Approximate values from a learned model for real and hypothetical materials (not first-principles results)

Task: estimate the ML-r2SCAN result for La₄F₄Se₂S [#38].
Answer: characteristic Debye temperature Θ 304 K

Task: estimate the ML-r2SCAN result for Y₂TaZrSi₂ [#115].
Answer: characteristic Debye temperature Θ 347 K